Properties predicted by machine learning for possibly hypothetical materials.

ML-r2SCAN run on amorphous silicon yttrium aluminum oxide (Si0.67Y0.21Al0.12O1.835) (remark: a learned potential made the glass) finished: ΔE_f = -3.12 eV per atom
ML-r2SCAN+rVV10 run on TiPt2Cu (space group I4/mmm, No. 139), (001) slab finished: E_vac − E_F = 4.65 eV
ML-r2SCAN run on K8Ta7CuTe23 (space group I-4, No. 82) finished: ω_p = 0.61 eV
ML-r2SCAN+rVV10 run on WSi2 (001)–Cr (110) interface (remark: this method failed a lab check) finished: ideal work of separation = 4.22 J m⁻²
ML-HSE06 with spin–orbit coupling run on InxGa1−xP (x = 0.9375)/Hg0.0625Cd0.9375S0.8125Se0.0625Te0.125 heterojunction, coherently strained to (001)-oriented InP (remark: this method failed a lab check) finished: conduction band offset of the second layer with respect to the first layer = -0.27 eV
an ML model of the study of adsorption in HSE06+D4 (starting from r2SCAN's structures) run on AuS2 (space group Pnma, No. 62), (012) slab finished: energy of adsorption of OH from the D4-corrected HSE06 hybrid functional = 0.96 eV
ML-HSE06 with spin–orbit coupling run on InxGa1−xAs (x = 0.1875)/In0.1875Al0.3125Ga0.5As heterojunction, coherently strained to (001)-oriented GaAs (remark: this method failed a lab check) finished: valence band offset of the first layer with respect to the second layer = 0.17 eV
ML-r2SCAN run on Hf2Zr2Sc7Sb2 (space group P-62m, No. 189) finished: predicted bandgap energy = 0.00 eV